Surrogate-model predictions

[ML-r2SCAN+rVV10] Cmcm NiB(110) on Fd-3m ScNi2(111): work of separation = 3.9 J/m²
[ML-r2SCAN+rVV10] face-centered cubic Al(111) on a trigonal CaMg2N2(10-11) substrate (remark: this method failed a lab check: work of separation): work of separation = 1 J/m²
[ML-r2SCAN+rVV10] face-centered cubic Pt(111) on a MgCu2-type ScNi2(110) substrate: work of separation = 4.8 J/m²
[ML-r2SCAN+rVV10] tetragonal FeNi(001) on a B1 MgO(100) substrate (remark: this method failed a lab check: work of separation): work of separation = 1.4 J/m²
[ML-r2SCAN+rVV10] R-3c MgCO3(10-14) on P212121 Ag2SiO3(001): work of separation = 0.8 J/m²
[ML-r2SCAN+rVV10] AgMg(110) on an AlF3(01−12) (rhombohedral trifluoride type) substrate (remark: this method failed a lab check: a work of adhesion's change between two substrates): work of separation = 0.6 J/m²
[ML-r2SCAN+rVV10] Cmcm LaRh(010) on Fm-3m ZrN(100): work of separation = 1.6 J/m²
[ML-r2SCAN+rVV10] orthorhombic PdGe(111) on a rhombohedral RbNdO2(0001) substrate (remark: this method failed a lab check: work of separation): work of separation = 0.6 J/m²
[ML-r2SCAN+rVV10] cubic Pd13Te3(100) on a tetragonal MnGa(001) substrate: work of separation = 3.7 J/m²
[ML-r2SCAN+rVV10] cubic Ge(100) on a cubic Li2Te(111) substrate: work of separation = 0.5 J/m²
[ML-r2SCAN+rVV10] orthorhombic ScGe(111) on a cubic ZrC(100) substrate: work of separation = 2 J/m²
[ML-r2SCAN+rVV10] α-Ge3N4(10-10) on an orthorhombic ScAlN2(010) [wurtzite (10-10)] substrate: work of separation = 2.9 J/m²
[ML-r2SCAN+rVV10] Fd-3m YNi2(100) on Pbam Ti9Se2(010): work of separation = 2.7 J/m²
[ML-r2SCAN+rVV10] TiAl3-type NbGa3(001) on a tetragonal MnPd(101) substrate: work of separation = 3.2 J/m²
[ML-r2SCAN+rVV10] Pm-3m LuPd(111) on I4/mmm Ba2SnO4(001) (remark: this method failed a lab check: work of separation): work of separation = 1.6 J/m²
[ML-r2SCAN+rVV10] orthorhombic Nb2C(011) on a tetragonal CuAlS2(101) substrate (remark: this method failed a lab check: work of separation): work of separation = 1.8 J/m²
[ML-r2SCAN+rVV10] orthorhombic Cu3Ge(100) on a tetragonal Ta2Se(001) substrate: work of separation = 0.7 J/m²
[ML-r2SCAN+rVV10] bct In(001) on an orthorhombic K2PtS2(011) substrate (remark: this method failed a lab check: work of separation): work of separation = 0.5 J/m²
[ML-r2SCAN+rVV10] fcc Cu(100) on a hexagonal LaBr3(10-10) substrate (remark: this method failed a lab check: work of separation): work of separation = 0.4 J/m²
[ML-r2SCAN+rVV10] orthorhombic VB(010) on an orthorhombic PdSe2(001) substrate (remark: this method failed a lab check: work of separation): work of separation = 3 J/m²
[ML-r2SCAN+rVV10] P6/mmm AlB2(0001) on Fm-3m ZrB12(110): work of separation = 3.1 J/m²
[ML-r2SCAN+rVV10] cubic AlP(110) on a cubic InSb(100) substrate: work of separation = 0.7 J/m²
[ML-r2SCAN+rVV10] Pm-3n Mo3Ge(100) on P-421m BaSe3(001) (remark: this method failed a lab check: work of separation): work of separation = 2.6 J/m²
[ML-r2SCAN+rVV10] rhombohedral AlF3(11-20) on an orthorhombic Pb3O4(100) substrate: work of separation = 0.9 J/m²